A fitted model's guesses:

- GaSb/Al0.9375Ga0.0625As0.3125Sb0.6875 on GaAs(001): ML-HSE06+SOC (remark: this method failed a lab check) valence-band offset (GaSb minus Al0.9375Ga0.0625As0.3125Sb0.6875) 0.7 eV
- InxGa1−xAs (x = 0.625)/In0.6875Al0.3125As0.625P0.375 interface, strained to In0.375Al0.625As (001): ML-HSE06+SOC (remark: this method failed a lab check) valence-band offset (In0.625Ga0.375As minus In0.6875Al0.3125As0.625P0.375) 0.3 eV
- Ge1−xSnx (x = 0.0625)/HgxZn1−xS (x = 0.375) interface, strained to GaAs0.25P0.75 (110): ML-HSE06+SOC (remark: this method failed a lab check) valence-band offset (Ge0.9375Sn0.0625 minus Hg0.375Zn0.625S) 1.8 eV
- In0.6875Ga0.3125As0.8125P0.1875/In0.75Al0.1875Ga0.0625P interface, strained to GaAs (001): ML-HSE06+SOC (remark: this method failed a lab check) valence-band offset (In0.6875Ga0.3125As0.8125P0.1875 minus In0.75Al0.1875Ga0.0625P) 0.6 eV
- InxGa1−xP (x = 0.5)/In0.0625Al0.3125Ga0.625As0.5P0.5 interface, strained to InP (001): ML-HSE06+SOC (remark: this method failed a lab check) valence-band offset (In0.5Ga0.5P minus In0.0625Al0.3125Ga0.625As0.5P0.5) -0.1 eV
- InxGa1−xAs (x = 0.6875)/In0.6875Al0.125Ga0.1875As interface, strained to InP (001): ML-HSE06+SOC (remark: this method failed a lab check) valence-band offset (In0.6875Ga0.3125As minus In0.6875Al0.125Ga0.1875As) 0.1 eV
- InxGa1−xAs (x = 0.5625)/In0.9375Al0.0625As0.6875P0.3125 interface, strained to InP (001): ML-HSE06+SOC (remark: this method failed a lab check) valence-band offset (In0.5625Ga0.4375As minus In0.9375Al0.0625As0.6875P0.3125) 0.1 eV
- Si1−xGex (x = 0.71875)/Si1−xGex (x = 0.875) interface, strained to Si0.75Ge0.25 (001): ML-HSE06+SOC (remark: this method failed a lab check) valence-band offset (Si0.28125Ge0.71875 minus Si0.125Ge0.875) -0.2 eV
- GaAs1−xSbx (x = 0.75)/In0.25Ga0.75As0.875Sb0.125 interface, strained to GaSb (001): ML-HSE06+SOC (remark: this method failed a lab check) valence-band offset (GaAs0.25Sb0.75 minus In0.25Ga0.75As0.875Sb0.125) 0.2 eV
- GaAs1−xSbx (x = 0.125)/AlxGa1−xAs (x = 0.8125) interface, strained to GaAs (001): ML-HSE06+SOC (remark: this method failed a lab check) valence-band offset (GaAs0.875Sb0.125 minus Al0.8125Ga0.1875As) 0.7 eV
- Zn0.3125Cd0.6875Te/Cd0.875Mg0.125Te on Zn0.375Cd0.625Te(001): ML-HSE06+SOC (remark: this method failed a lab check) valence-band offset (Zn0.3125Cd0.6875Te minus Cd0.875Mg0.125Te) 0.0 eV
- In0.25Ga0.75As/In0.25Al0.75As0.625Sb0.375 on InP(001): ML-HSE06+SOC (remark: this method failed a lab check) valence-band offset (In0.25Ga0.75As minus In0.25Al0.75As0.625Sb0.375) 0.0 eV
- Ge/GaAs1−xSbx (x = 0.5) interface, strained to Zn0.0625Cd0.9375S (110): ML-HSE06+SOC (remark: this method failed a lab check) valence-band offset (Ge minus GaAs0.5Sb0.5) 0.3 eV
- Hg0.1875Zn0.8125S0.8125Te0.1875/AlAs0.5625Sb0.4375 on InP(001): ML-HSE06+SOC (remark: this method failed a lab check) valence-band offset (Hg0.1875Zn0.8125S0.8125Te0.1875 minus AlAs0.5625Sb0.4375) -0.6 eV
- GaAs1−xSbx (x = 0.625)/InxAl1−xAs (x = 0.25) interface, strained to GaAs (001): ML-HSE06+SOC (remark: this method failed a lab check) valence-band offset (GaAs0.375Sb0.625 minus In0.25Al0.75As) 1.1 eV
- InxGa1−xAs (x = 0.9375)/InxAl1−xSb (x = 0.25) interface, strained to GaSb (001): ML-HSE06+SOC (remark: this method failed a lab check) valence-band offset (In0.9375Ga0.0625As minus In0.25Al0.75Sb) -0.4 eV
- Al0.625Ga0.375As0.9375P0.0625/Hg0.0625Zn0.25Cd0.6875S0.0625Se0.9375 interface, strained to GaAs (001): ML-HSE06+SOC (remark: this method failed a lab check) valence-band offset (Al0.625Ga0.375As0.9375P0.0625 minus Hg0.0625Zn0.25Cd0.6875S0.0625Se0.9375) 0.4 eV
- In0.1875Ga0.8125As0.3125Sb0.6875/Al0.25Ga0.75Sb on In0.1875Al0.8125Sb(001): ML-HSE06+SOC (remark: this method failed a lab check) valence-band offset (In0.1875Ga0.8125As0.3125Sb0.6875 minus Al0.25Ga0.75Sb) 0.1 eV
- In0.6875Al0.3125As0.1875P0.8125/CdS1−xSex (x = 0.25) interface, strained to InP (001): ML-HSE06+SOC (remark: this method failed a lab check) valence-band offset (In0.6875Al0.3125As0.1875P0.8125 minus CdS0.75Se0.25) 0.7 eV
- Al0.5625Ga0.4375As/In0.0625Al0.4375Ga0.5As0.375P0.625 on GaP(001): ML-HSE06+SOC (remark: this method failed a lab check) valence-band offset (Al0.5625Ga0.4375As minus In0.0625Al0.4375Ga0.5As0.375P0.625) 0.3 eV
- InAs1−xPx (x = 0.6875)/InAs1−xPx (x = 0.875) interface, strained to In0.875Al0.125As (001): ML-HSE06+SOC (remark: this method failed a lab check) valence-band offset (InAs0.3125P0.6875 minus InAs0.125P0.875) 0.1 eV
- AlAs1−xPx (x = 0.5625)/InxAl1−xAs (x = 0.8125) interface, strained to AlSb (001): ML-HSE06+SOC (remark: this method failed a lab check) valence-band offset (AlAs0.4375P0.5625 minus In0.8125Al0.1875As) -0.2 eV
- ZnSe1−xTex (x = 0.5625)/In0.625Al0.375As0.875P0.125 interface, strained to GaSb (001): ML-HSE06+SOC (remark: this method failed a lab check) valence-band offset (ZnSe0.4375Te0.5625 minus In0.625Al0.375As0.875P0.125) -0.1 eV
- Si/Si0.5625Ge0.3125Sn0.125 interface, strained to Ge0.9Sn0.1 (001): ML-HSE06+SOC (remark: this method failed a lab check) valence-band offset (Si minus Si0.5625Ge0.3125Sn0.125) -0.2 eV